VNi3 in contact with AlGaN2(000-1) was studied in ML-r²SCAN with HSE06 band edges (remark: this method failed a lab check), where its Schottky barrier height for electrons equals 2.01 eV. Within ML-r²SCAN with HSE06 band edges, Be5Au in contact with silicon(001), with S segregation (remark: this method failed a lab check) is found to have a Schottky barrier height for electrons of 0.44 eV. Within ML-r²SCAN with HSE06 band edges, NiSi2 on N-terminated diamond(110) (remark: this method failed a lab check) is found to have a Schottky barrier height for electrons of 2.41 eV. gold in contact with aluminum nitride (000-1) was studied in ML-r²SCAN with HSE06 band edges (remark: this method failed a lab check), where its Schottky barrier height for electrons equals 4.05 eV.